ML-r²SCAN gives CaTi₄(SbO₄)₆ (space group R3̄) (remark: without LO-TO splitting) a top zone-centre optical mode of 856 1/cm.
ML-r²SCAN gives Ga₂₇As₂₅N₂ (space group P1) an ε(0) of 15.0.
ML-r²SCAN predicts that Li₂Ti₂Ge₂O₉ (101̄1) (space group P3̄c1) (from the bulk band edges) has a VBM depth below vacuum of 7.78 eV.
ML-r²SCAN gives La in Co at 550 K a ΔG_seg at grain boundaries of -1.98 eV.
ML-r²SCAN gives amorphous Si55Fe27Al12Nb6 (remark: a learned potential made the glass) an energy of formation of -0.05 eV atom⁻¹.
an ML model of a dielectric-dependent hybrid + spin-orbit coupling predicts that the SrHfO₃/Sr₀.₅Pb₀.₅SnO₃ heterojunction on a (001) KNbO₃ substrate (remark: this method failed a lab check) has a conduction band discontinuity ΔEc (positive if higher in Sr₀.₅Pb₀.₅SnO₃) of -2.04 eV.
ML-HSE06 gives Li on Zn's site in Zn3BeSe4 (space group I-42m) (remark: further charges may be stable) a (0/−) thermodynamic transition level above the valence band edge of 0.08 eV.
ML-r²SCAN+rVV10 gives Hf₃Nb₃Cd₂Sn₇Te₂₂ (space group R3̄m) a modulus of rigidity of 16.9 GPa.